crystal & space group & case & functional & result \\
\hline
Ni10Ba6GeSe3O30 & No. 38 & - & ML-r²SCAN+U & spin-wave bandwidth 58 meV \\
Y6Ag10Pd10Pt5 & P4/mmm & - & ML-r²SCAN & imaginary part of the interband dielectric function at 0.75 eV 39.8 \\
BaMgNiF7 & P21/c & - & ML-r²SCAN+U shifted to the HSE06 gap & direct-transition absorption onset at α = 1 × 10⁴ cm⁻¹ 3.28 eV \\
CsAsH2 & Pmmn & - & ML-r²SCAN & m_h* (DOS) 1.17 m_0 \\
GaScSr2O5 & No. 74 & 300 K & ML-r²SCAN & four-phonon percentage of the total scattering rate of heat-carrying phonons 13.2 \\
ZnNi7Mn4 & No. 99 & - & ML-r²SCAN & crystal binding energy relative to isolated atoms 4.12 eV/atom \\
MoMg3N4 & No. 31 & - & ML-r²SCAN shifted to the HSE06 gap & n_∞ 2.26 \\
Pt2PdZn & No. 123 & - & ML-r²SCAN & luminous transmittance of a 10 nm thick film 21.0 % \\
TaTi5Nb2Fe10B4Mo3 & Cm & - & ML-r²SCAN & minimum Drude plasma frequency over polarization directions 1.72 eV \\
Pd6Ni6Cu3ZnO24 & No. 44 & - & ML-r²SCAN+U & current spin polarisation P 97 % \\
Cu2SiGeAs4 & No. 82 & - & ML-r²SCAN & reflectance at the dip 21.3 % \\
VAuSe2 & No. 194 & - & ML-r²SCAN+rVV10 & vibrational free energy at 200 K 4.8 meV per atom \\